| Crystal | Symmetry | Functional | Result |
|---|---|---|---|
| AgHgPuO5 | C2/c | ML-r2SCAN+U, with HSE06's ε∞ | static dielectric constant 13.5 |
| (11-1)-oriented Li<sub>5</sub>La<sub>9</sub>Y<sub>6</sub>O<sub>40</sub> surface | P2/c | ML-r2SCAN+rVV10 | ionization energy 5.00 eV |